# Properties predicted by machine learning for known or invented materials (not first-principles results)

ML-r2SCAN+rVV10 gives amorphous Ga-S-Te-Ge (33 at.% S, 18 at.% Te and 15 at.% Ge, balance Ga) (remark: a learned potential made the glass) an E-modulus of 41.8 GPa.

ML-r2SCAN with HSE06 band edges gives Ga_{Sn} in SnSrF₆ (R3̄, #148) (in the growth limit that most favours this defect) (remark: further charges may be stable) a defect formation energy with E_F halfway between the VBM and CBM of 0.17 eV.

ML-r2SCAN+rVV10 predicts that amorphous aluminum yttrium silicon oxide (Y/(Al+Y+Si) = 0.29, Si/(Al+Y+Si) = 0.26) (remark: a learned potential made the glass) has a volumetric mass density of 3.60 g/cm³.

ML-r2SCAN+U gives Rb3LiFeAsO6 (C2) an effective mass (holes) of 16.1 m₀.

an ML model of a dielectric-dependent hybrid + SOC gives the PbHfO₃/BaSn₀.₅Zr₀.₅O₃ heterojunction, (001) orientation, at the in-plane lattice constant of Ba₀.₅Pb₀.₅ZrO₃ (remark: this method failed a lab check) an E_c(second layer) - E_c(first layer) of 1.99 eV.

ML-r²SCAN predicts that Ta₂PaLi₉O₁₂ (C222, #21) has an estimated bandgap of 4.07 eV.

ML-r2SCAN+rVV10 gives NaGaP (C2/m) a G of 26.4 GPa.

ML-r2SCAN+rVV10 predicts that R-3m RbTbS2(10-14) on Fd-3m La2Zr2O7(110) (remark: this method failed a lab check) has a work of separation W_sep of 0.78 J/m^2.

ML-HSE06 gives C₁₂H₁₅NO₄S (P1̄, #2) an estimated bandgap of 4.38 eV.

ML-r2SCAN+rVV10 predicts that rhombohedral Al₂O₃(0001) covered by orthorhombic La₃TaO₇(110) (remark: this method failed a lab check) has a work of separation W_sep of 2.19 J/m^2.

ML-r2SCAN with HSE06 band edges predicts that Hᵢ in o-phosphorus pentoxide (in the growth limit that most favours this defect) (remark: further charges may be stable) has a defect formation energy with E_F halfway between the VBM and CBM of 1.16 eV.

ML-r²SCAN predicts that Sn₂V₂MnTi₅Ge (P3̄1m, #162) has a G of 63 GPa.